Calculated results with some random noise added

approximate HSE06 predicts that the Sc_Hf-Mg_Hf associate in monoclinic hafnia in P2_1/c has an acceptor ionization energy (0/−1) of 0.83 eV.